formula  symmetry  method  optical reflectivity R at 650 nm [%]
Au$_2$MgAg$_3$Sn$_4$  No. 115  ML-DFT-r2SCAN  68.0